Machine-learning estimates, not calculations

crystal & space group & case & functional & remark & result \\
\hline
InGaZnO4 & P2/m & Al_In-Fe_In complex, an ordered alloy & ML-HSE06 & - & pair binding energy (Al_In(+1) + Fe_In(+1) → Al_In–Fe_In(+2)) 0.02 eV \\
CaF2 & Fm-3m & single Ge atom replacing Ca with the Re_Ca substitutional defect as its nearest neighbour & surrogate HSE06 & shallow levels aren't counted & E(0/-1) − E_VBM 7.23 eV \\
α-Al2O3 & R-3c & interstitial Mn next to a N_i interstitial & ML-estimated HSE06 & shallow levels aren't counted & +5/+4 level relative to the VBM 0.3 eV \\
ZnTe & - & O(Te) diffusing via V(Te) with charge 0, zinc-blende & estimated r2SCAN & - & migration barrier 2.03 eV \\
4H-silicon carbide & #186 & complex of a manganese interstitial defect and silicon-site vanadium & ML-estimated HSE & - & binding energy Eb for vanadium_Si^{-1} + Mn_i^{0} -> (vanadium_Si–Mn_i)^{-1} (positive if bound) 1.11 eV \\
β-Si3N4 & P63/m & nearest-neighbor pair of an O interstitial and an extra, interstitial Cr atom & ML-HSE06 & - & binding energy (attraction positive) for Cr_i(0) + O_i(-2) → Cr_i–O_i(-2) 0.83 eV \\
hexagonal La2O3 & P-3m1 & Cl substituting for O paired with interstitial Na & ML-predicted HSE06 & - & binding energy for E_F pinned at mid-gap 0.04 eV \\
wurtzite AlN & - & 1NN complex of one C atom in place of a host N atom with Te substituting for N & surrogate HSE06 & shallow levels aren't counted & thermodynamic +3/+2 level above the valence band 0.5 eV \\
wurtzite ZnO & P63mc & I substituting for O paired with substitutional F on the O site at nearest-neighbour distance & surrogate HSE06 & - & complex binding energy, F_O(+1) + I_O(+1) → F_O–I_O(+2) -0.28 eV \\
monoclinic HfO2 & P21/c & In on Hf's site next to interstitial Ni & ML-predicted HSE06 & shallow levels aren't counted & ε(+1/0) measured down from the conduction band edge 3.18 eV \\
bixbyite In2O3 & Ia-3 & calcium in place of one indium atom paired with germanium in place of one indium atom & ML-estimated HSE06 & shallow levels aren't counted & +1/0 level, VBM-referenced 0.47 eV \\
zircon-type ZrSiO4 & - & S on O's site next to interstitial Cu & surrogate HSE06 & shallow levels aren't counted & +6/+4 ionization level above the VBM 0.19 eV \\
zinc-blende InP & - & substitutional C on the In site and one F atom in an interstitial position on neighbouring sites & ML-estimated HSE06 & shallow levels aren't counted & position of the +1/0 level above the VBM 0.25 eV \\
fluorite-type NiSi2 & - & C_Ni + V_Ni complex & ML-predicted r2SCAN & - & migration energy 2.76 eV \\
BN & F-43m & Hf replacing a B atom next to Si at a B site & ML-predicted HSE06 & - & binding energy (positive if they attract) (Hf_B(-1) + Si_B(-1) → Hf_B–Si_B(-2)) 1.61 eV \\
HfZrO4 & Pc & 1NN complex of an interstitial Cr atom with Li substituting for Hf, an ordered alloy & ML-estimated HSE06 & - & pair binding energy at total charge -4 0.1 eV \\